ML estimates for known or invented materials (not first-principles results):

Task: estimate the ML-DFT-r2SCAN result for K2AlGaSn3P (Pmn21).
Answer: C$_{11}$ 68 GPa

Q: What does ML-r2SCAN+U give for Ag2FeBiO4 (P-3m1)?
A: The C$_{11}$ is 164 GPa.

Q: What does ML-DFT-r2SCAN give for Pr₃HoCu₈C₄S₁₆ (Pm)?
A: The C$_{11}$ is 121 GPa.

Task: estimate the ML-DFT-r2SCAN result for SrCaYTeO$_{6}$ (No. 14).
Answer: C$_{11}$ 204 GPa

Task: estimate the ML-DFT-r2SCAN result for Sr2Ca2SnAs4 (Immm).
Answer: C$_{11}$ 85 GPa

Task: estimate the ML-DFT-r2SCAN result for Nb$_{6}$RhGe$_{2}$ (No. 189).
Answer: C$_{11}$ 284 GPa

Task: estimate the ML-DFT-r2SCAN result for Nb2Sr2O7 (Fdd2).
Answer: C$_{11}$ 243 GPa

Q: What does ML-r2SCAN+rVV10 give for Ca$_{3}$Cd$_{2}$Bi$_{4}$ (No. 12)?
A: The C$_{11}$ is 60 GPa.

Task: estimate the ML-DFT-r2SCAN result for Mg$_{2}$Pt$_{2}$Zn (No. 71).
Answer: C$_{11}$ 200 GPa

Task: estimate the ML-DFT-r2SCAN result for Ba$_{3}$Mn$_{8}$Rh$_{4}$Pb$_{36}$ (No. 204).
Answer: C$_{11}$ 89 GPa

Task: estimate the ML-DFT-r2SCAN result for ScPd4Sn (C2/m).
Answer: C$_{11}$ 194 GPa

Task: estimate the ML-DFT-r2SCAN result for BaY$_{2}$PtO$_{5}$ (No. 115).
Answer: C$_{11}$ 241 GPa

Task: estimate the ML-DFT-r2SCAN result for CoIr$_{2}$Sn$_{4}$ (No. 166).
Answer: C$_{11}$ 180 GPa

Task: estimate the ML-DFT-r2SCAN result for FeCu4Cr (Cmmm).
Answer: C$_{11}$ 218 GPa

Task: estimate the ML-DFT-r2SCAN result for CuTa5Cs6 (C2/m).
Answer: C$_{11}$ 35 GPa

Task: estimate the ML-r2SCAN+rVV10 result for C$_{10}$H$_{6}$F$_{6}$HgN$_{2}$ (No. 117).
Answer: C$_{11}$ 28 GPa

Q: What does ML-DFT-r2SCAN give for VRh$_{2}$ZnN (No. 123)?
A: The C$_{11}$ is 407 GPa.

Task: estimate the ML-DFT-r2SCAN result for PtO$_{3}$ (No. 182).
Answer: C$_{11}$ 301 GPa

Task: estimate the ML-r2SCAN+U result for MnFeF$_{6}$ (No. 59).
Answer: C$_{11}$ 82 GPa

Q: What does ML-DFT-r2SCAN give for Y$_{8}$Zn$_{4}$Ni$_{3}$Ir (No. 1)?
A: The C$_{11}$ is 105 GPa.

Q: What does ML-DFT-r2SCAN give for AgSn$_{2}$Ge$_{2}$Pt (No. 71)?
A: The C$_{11}$ is 127 GPa.

Q: What does ML-DFT-r2SCAN give for ScNiB$_{4}$ (No. 55)?
A: The C$_{11}$ is 519 GPa.

Q: What does ML-DFT-r2SCAN give for Mg$_{5}$Zr$_{2}$Al$_{17}$V$_{2}$Cu (No. 64)?
A: The C$_{11}$ is 182 GPa.

Q: What does ML-DFT-r2SCAN give for OFePd$_{4}$ (No. 123)?
A: The C$_{11}$ is 250 GPa.

Q: What does ML-r2SCAN+rVV10 give for CaYRh (No. 107)?
A: The C$_{11}$ is 91 GPa.

Task: estimate the ML-r2SCAN+rVV10 result for SrSnSe$_{4}$F$_{12}$ (No. 164).
Answer: C$_{11}$ 54 GPa

Task: estimate the ML-r2SCAN+rVV10 result for GeIr$_{2}$O$_{7}$ (No. 25).
Answer: C$_{11}$ 460 GPa

Task: estimate the ML-r2SCAN+U result for Ba$_{2}$LuTiCr$_{2}$O$_{10}$ (No. 13).
Answer: C$_{11}$ 175 GPa

Q: What does ML-DFT-r2SCAN give for Ho$_{2}$Mo$_{3}$Si$_{4}$ (No. 14)?
A: The C$_{11}$ is 320 GPa.

Task: estimate the ML-DFT-r2SCAN result for La$_{5}$Zn$_{2}$Al (No. 140).
Answer: C$_{11}$ 58 GPa

Q: What does ML-DFT-r2SCAN give for Nb$_{4}$Zn$_{3}$Co (No. 12)?
A: The C$_{11}$ is 238 GPa.

Task: estimate the ML-DFT-r2SCAN result for Ca$_{9}$GaSb$_{4}$N$_{3}$ (No. 221).
Answer: C$_{11}$ 121 GPa